Machine-learning estimates, not calculations

crystal  symmetry  system  theory  remark  result
cubic ZnS  -  complex of a silver atom occupying a zinc site and interstitial manganese  ML-predicted HSE06  shallow levels aren't counted  energy of the +1/0 transition above the valence band top 1.49 eV
periclase (MgO)  -  nearest-neighbour configuration of a single Zr atom replacing Mg and Na at an interstitial site  ML-HSE06  shallow levels aren't counted  thermodynamic charge transition level (+1/0) from the valence band 6.26 eV
baddeleyite (ZrO2)  -  Ba on Zr's site next to Ta on Zr's site  surrogate HSE06  shallow levels aren't counted  transition level above valence band (+2/+1) 0.54 eV
α-quartz SiO2  -  S_O substitutional defect with Ca at a site normally held by Si as its nearest neighbour  estimated HSE06  shallow levels aren't counted  -1/-2 charge-state transition energy above the VBM 4.55 eV
crystalline InGaZnO4, with Ga and Zn ordered in rows  -  complex of one Be atom in place of a host In atom and the In monovacancy at nearest-neighbour separation  ML-predicted HSE06  shallow levels aren't counted  transition level above valence band (-2/-3) 1.68 eV
HfZrO4  Pc  extra H atom between lattice sites in the first coordination shell of the Li interstitial, an ordered alloy  surrogate HSE06  shallow levels aren't counted  E(0/-2) − E_VBM 5.28 eV
4H-SiC  P63mc  Al_C substitutional defect and substitutional Be on the Si site side by side  surrogate HSE06  shallow levels aren't counted  transition level for +1/0 relative to the VBM 0.76 eV
polar orthorhombic HfO2  -  Be_Hf substitutional defect with Sc at a site normally held by Hf as its nearest neighbour  ML-estimated HSE06  shallow levels aren't counted  E(0/-1) − E_VBM 1.08 eV